Rough figures, taken from calculations and perturbed at random

| Compound | Symmetry | Case | Theory | Result |
|---|---|---|---|---|
| diamond-cubic Si | #227 | diffusion of interstitial Na, 1+ charge state | approximate HSE06 | three-dimensional migration energy 1.22 eV |
| zinc blende ZnTe | #216 | diffusion of interstitial Ar, neutral charge state | approximate HSE06 | three-dimensional migration energy 0.78 eV |
| ordered ferroelectric HfZrO4 | #7 | diffusion of interstitial Ge, neutral charge state | approximate r²SCAN | [0 0 1] migration barrier 1.37 eV |